The numbers that follow are not calculations or measurements: all are machine-learned estimates of what the specified method would give. Some random noise has been added.

Note on CoAl(110) on ε-TaN-structured TaN(11-20) with 1.0e15 atoms/cm² of C between them (remark: not checked against measurements): work of separation with ML-predicted r²SCAN is 1.2 J/m^2.
For the work of adhesion (energy per area to part the interface into relaxed surfaces, leaving the impurity where the energy is lower) for Pt(001) on SrHfO₃(001) with 13.8 atoms of H per square nanometre where the two meet (remark: not checked against measurements), the ML-predicted r²SCAN value is 0.62 J/m^2.
The short answer is that the ML-predicted HSE binding energy (positive if they attract) (between neutral defects) for Fe substituting for Ga next to interstitial N in gallium(III) arsenide is about 1.76 eV.
The ML-predicted r²SCAN segregation energy (final minus initial energy as the dopant leaves the semiconductor interior for the best interface site) for interstitial Li at the interface between RhGa and Si(111) (remark: an idealized interface) is -0.9 eV.
